{"formula": "trigonal HfSe₂(0001) covered by MAX-phase Ti₂AlN(0001)", "xc": "ML-r2SCAN+rVV10", "remark": "this method failed a lab check", "work of separation [J/m²]": 1.97}
{"formula": "hexagonal MoTe₂(0001) covered by cubic ZrB₁₂(100)", "xc": "ML-r2SCAN+rVV10", "remark": "this method failed a lab check", "work of separation [J/m²]": 0.66}
{"formula": "cubic AlP(100) covered by 1T'-MoTe₂(001)", "xc": "ML-r2SCAN+rVV10", "remark": "this method failed a lab check", "work of separation [J/m²]": 0.45}
{"formula": "orthorhombic BaCO₃(100) covered by cubic NbRuSb(100)", "xc": "ML-r2SCAN+rVV10", "remark": "this method failed a lab check", "work of separation [J/m²]": 0.98}
{"formula": "rhombohedral Ca₂PI(10-14) covered by hexagonal AlN(10-10)", "xc": "ML-r2SCAN+rVV10", "remark": "this method failed a lab check", "work of separation [J/m²]": 1.07}
{"formula": "tetragonal WSi₂(001) covered by tetragonal Nb₄O₅(100)", "xc": "ML-r2SCAN+rVV10", "remark": "this method failed a lab check", "work of separation [J/m²]": 3.67}
{"formula": "β′-NbRu(101) covered by hexagonal HfB₂(10-11)", "xc": "ML-r2SCAN+rVV10", "remark": "this method failed a lab check", "work of separation [J/m²]": 4.31}
{"formula": "orthorhombic MoO₃(100) covered by tetragonal Sn(100)", "xc": "ML-r2SCAN+rVV10", "remark": "this method failed a lab check", "work of separation [J/m²]": 0.61}
{"formula": "cubic InSb(100) covered by orthorhombic Ag₂SeO₄(001)", "xc": "ML-r2SCAN+rVV10", "remark": "this method failed a lab check", "work of separation [J/m²]": 1.15}
{"formula": "fcc Au(110) covered by orthorhombic BaZnF₄(010), coincidence cell 3", "xc": "ML-r2SCAN+rVV10", "remark": "this method failed a lab check", "work of separation [J/m²]": 0.60}
{"formula": "rhombohedral Ba₃W₂O₉(11-20) covered by tetragonal KGa₃(112)", "xc": "ML-r2SCAN+rVV10", "remark": "this method failed a lab check", "work of separation [J/m²]": 0.68}
{"formula": "chalcopyrite CaGeN₂(001) covered by tetragonal Pb₂ZrTiO₆(110) [perovskite (100)]", "xc": "ML-r2SCAN+rVV10", "remark": "this method failed a lab check", "work of separation [J/m²]": 2.51}
{"formula": "Cmcm Pd3S(110) on R-3m CuGaO2(01-12)", "xc": "ML-r2SCAN+rVV10", "remark": "this method failed a lab check", "work of separation [J/m²]": 1.26}
{"formula": "rhombohedral Al₂O₃(0001) covered by hexagonal Zn(0001)", "xc": "ML-r2SCAN+rVV10", "remark": "this method failed a lab check", "work of separation [J/m²]": 0.86}
{"formula": "cubic RbF(100) covered by loellingite FeAs₂(101)", "xc": "ML-r2SCAN+rVV10", "remark": "this method failed a lab check", "work of separation [J/m²]": 0.30}
{"formula": "orthorhombic BaZnF₄(010) covered by tetragonal ZnGa₂Se₄(001)", "xc": "ML-r2SCAN+rVV10", "remark": "this method failed a lab check", "work of separation [J/m²]": 0.57}
{"formula": "rhombohedral B₁₃C₂(0001) covered by rhombohedral Ge₄As₂Te₇(0001)", "xc": "ML-r2SCAN+rVV10", "remark": "this method failed a lab check", "work of separation [J/m²]": 1.50}
{"formula": "tetragonal LaOF(100) covered by cubic BaSnO₃(100), coincidence cell 3", "xc": "ML-r2SCAN+rVV10", "remark": "this method failed a lab check", "work of separation [J/m²]": 1.71}
{"formula": "Fm-3m BaTe(100) on P63/mcm Sc5Ge3(10-10), fit 3", "xc": "ML-r2SCAN+rVV10", "remark": "this method failed a lab check", "work of separation [J/m²]": 1.09}
{"formula": "F-43m TaRuSb(110) on R-3m RbTbS2(0001)", "xc": "ML-r2SCAN+rVV10", "remark": "this method failed a lab check", "work of separation [J/m²]": 0.30}
{"formula": "cubic PbSe(110) covered by orthorhombic ScSi(010)", "xc": "ML-r2SCAN+rVV10", "remark": "this method failed a lab check", "work of separation [J/m²]": 1.20}
{"formula": "F-43m AlP(110) on Pm-3m FeCo(110), fit 2", "xc": "ML-r2SCAN+rVV10", "remark": "this method failed a lab check", "work of separation [J/m²]": 2.89}
{"formula": "tetragonal K₂PtCl₄(111) covered by palmierite-type Sr₃V₂O₈(01-12)", "xc": "ML-r2SCAN+rVV10", "remark": "this method failed a lab check", "work of separation [J/m²]": 0.66}
{"formula": "rhombohedral Ba₃As₂O₈(0001) covered by cubic Ir(111)", "xc": "ML-r2SCAN+rVV10", "remark": "this method failed a lab check", "work of separation [J/m²]": 0.56}
{"formula": "orthorhombic SrH₂(011) covered by c-BN(110)", "xc": "ML-r2SCAN+rVV10", "remark": "this method failed a lab check", "work of separation [J/m²]": 1.26}
{"formula": "fcc Ag(110) covered by 1T'-MoTe₂(001)", "xc": "ML-r2SCAN+rVV10", "remark": "this method failed a lab check", "work of separation [J/m²]": 0.96}
{"formula": "orthorhombic LaScO₃(001) covered by mullite-type Bi₂Al₄O₉(100)", "xc": "ML-r2SCAN+rVV10", "remark": "this method failed a lab check", "work of separation [J/m²]": 0.87}
{"formula": "Cmc21 ZrGeTe4(010) on Pm-3m LaAlO3(100)", "xc": "ML-r2SCAN+rVV10", "remark": "this method failed a lab check", "work of separation [J/m²]": 0.48}
{"formula": "P4/nmm TmOI(001) on Pnnm In4Te3(010)", "xc": "ML-r2SCAN+rVV10", "remark": "this method failed a lab check", "work of separation [J/m²]": 0.15}
{"formula": "hexagonal BaAgSb(0001) covered by monoclinic HfTe₃(10-1)", "xc": "ML-r2SCAN+rVV10", "remark": "this method failed a lab check", "work of separation [J/m²]": 0.74}
{"formula": "fcc Au(110) covered by cubic CaTe(100)", "xc": "ML-r2SCAN+rVV10", "remark": "this method failed a lab check", "work of separation [J/m²]": 1.21}
{"formula": "orthorhombic W₂C(111) covered by tetragonal ZnGa₂Se₄(100)", "xc": "ML-r2SCAN+rVV10", "remark": "this method failed a lab check", "work of separation [J/m²]": 2.11}